# Machine-learning estimates for materials that may not exist (not calculations)

ML-r2SCAN+U+rVV10 run on GeVCl4 in C2/m finished: density ρ = 3.07 g/cm³
ML-r2SCAN meta-GGA run on HfMo3O6 in P21/c finished: fraction of daylight transmitted by a 10-nm-thick film = 50.8 %
ML-r2SCAN+rVV10 run on CdAg2GeTe2Se2 in Fmm2 finished: elastic tensor component C44 = 17.5 GPa
ML-r2SCAN meta-GGA run on Al6ScY in Cm finished: interband ε_2 at 0.75 eV = 41.5
ML-r2SCAN meta-GGA run on Hf4Mn10CdGa3C6 in Pnma finished: R at λ = 550 nm = 50.5 %
ML-r2SCAN+SOC run on AlLiNa4P5 in P-1 finished: k-linear spin-splitting coefficient of the valence band = 0.0000 eV Å
ML-r2SCAN meta-GGA run on In4AgPdSr2 in Amm2 finished: fraction of daylight transmitted by a 10-nm-thick film = 24.6 %
ML-r2SCAN+U run on V2Zn2SrO8 in I4_1/acd finished: largest spin magnetic moment in an atom-centered sphere = 1.00 Bohr magnetons